Crystal	Symmetry	Method	Unscreened plasma frequency [eV]
Au$_{6}$CuSc	P3$_{1}$	ML-DFT (r2SCAN)	4.6